Estimated by a model fitted to DFT

formula & space group & case & method & result \\
\hline
4H-SiC & P63mc & Cd_Si-S_Si pair & ML-HSE06 & binding energy of the -1 complex 1.26 eV \\
ferroelectric orthorhombic HfO2 & - & C_i-Na_i pair & ML-estimated HSE06 & binding energy at E_F = the conduction band's bottom 0.55 eV \\